Estimated by a model fitted to DFT

At the ML-predicted HSE06 level, beryllium replacing a hafnium atom paired with strontium at a hafnium site in polar orthorhombic HfO2 shows a binding energy (positive if they attract) (Be_Hf(-2) + Sr_Hf(-2) → Be_Hf–Sr_Hf(-4)) of -0.05 eV.

At the surrogate HSE06 level, the C_i defect paired with the K interstitial at nearest-neighbour distance in 4H-SiC shows a binding energy (positive if they attract) (C_i(+1) + K_i(+1) → C_i–K_i(+2)) of 0.03 eV.